Estimates from a network trained on simulations for real and hypothetical materials (not first-principles results).

We ran ML-r2SCAN+rVV10 on monoclinic CsMg<sub>7</sub>SbP<sub>4</sub> (001) in Pm, #6 (from the bulk band edges) and found that its ionization potential is 2.25 eV.
When the InP(110)/Mo<sub>2</sub>N interface is calculated with ML-r2SCAN with HSE06 band edges (remark: this method failed a lab check), the electron barrier is 0.28 eV.
We ran ML-r2SCAN meta-GGA on the V<sub>Ga</sub> (q = 0) defect in orthorhombic Ga<sub>2</sub>Se<sub>5</sub> in Pnnm, #58 (gallium chemical potential at its upper limit) and found that its defect formation energy is 3.14 eV.
We ran ML-r2SCAN+rVV10 with HSE06 band edges on V(110) on Si2N2O(110) (sinoite structure) and found that its electron barrier is 3.51 eV.
We ran ML-r2SCAN meta-GGA on trigonal Ga<sub>5</sub>Ge<sub>2</sub> in P-3, #147 and found that its energy of formation is 0.10 eV per atom.
When trigonal Cu<sub>3</sub>Se<sub>4</sub> in P-3m1, #164 is calculated with ML-HSE06 hybrid DFT, the estimated band gap is 0.00 eV.
We ran ML-r2SCAN meta-GGA on the V<sub>Mn</sub> (q = 0) defect in orthorhombic Mn<sub>2</sub>SiSe<sub>4</sub> in Pnma, #62 (manganese chemical potential at its upper limit) and found that its defect formation energy is 2.27 eV.
When monoclinic Zr<sub>2</sub>TiPb<sub>9</sub>O<sub>24</sub> in P2<sub>1</sub>/m, #11 (temperature: 300) is calculated with ML-r2SCAN meta-GGA, the mean lattice thermal conductivity with one isotope of each element at 300 K by the Boltzmann equation in r2SCAN is 3.9 W/(m K).
When tetragonal barium tantalum oxynitride (100) in P4/mmm, #123 is calculated with ML-r2SCAN meta-GGA, the ionization potential is 3.66 eV.
When non-crystalline 94ZrO<sub>2</sub>-6TiO<sub>2</sub> (mol%) is calculated with ML-r2SCAN+rVV10 (remark: a learned potential made the glass), the Young's modulus is 140 GPa.
When amorphous Co69Ta14B12Ni5 is calculated with ML-r2SCAN meta-GGA (remark: a learned potential made the glass; the modulus is about 15% above a fully relaxed glass's), the Young's modulus is 174 GPa.
We ran ML-r2SCAN meta-GGA on the AlN(10-10)/TaV<sub>2</sub> interface and found that its interface energy is 2.18 J/m².
We ran ML-r2SCAN meta-GGA on the (11-1) surface of Ge4V4Re2O25 in P-1 and found that its surface energy is 0.47 J/m².
When triclinic Ca<sub>4</sub>AgHf<sub>3</sub>O<sub>12</sub> in P-1, #2 is calculated with ML-r2SCAN meta-GGA, the estimated band gap is 0.49 eV.
We ran ML-r2SCAN meta-GGA on hexagonal BaGdMg<sub>2</sub>Ge<sub>2</sub> (11-28) in P6<sub>3</sub>/mmc, #194 and found that its work function is 3.00 eV.
When Sr3HfO5 in I4/mcm is calculated with ML-r2SCAN0, the static permittivity is 16.5.